Values estimated by a neural network for real and hypothetical materials (not calculations).

(041)-oriented orthorhombic Zn<sub>2</sub>Ru surface (Cmmm, no. 65) / ML-PBEsol / surface energy σ: 1.60 J m⁻²